# Neural-network predictions for materials that may not exist (not calculations)

Within ML-DFT (r2SCAN), the a-SiO2/a-HfO2 heterostructure with a ternary oxide interlayer of 75 cation% Li and 25 cation% Ga (remark: a learned potential made the glass; this method failed a lab check; the HfO2 is largely crystalline) is found to have a shift in threshold voltage of -0.702 V.
Within ML-r²SCAN, quasi-harmonic to first order, U3Nb4WC2Se2 (space group No. 123) is found to have a direction-averaged linear expansion coefficient αL(300 K) computed with the r2SCAN functional of 7.1 ppm/K.